Properties predicted by machine learning:

formula  space group  method  surface energy σ [J/m2]
Re₄RhAl (100)  Amm2  ML-r2SCAN  2.7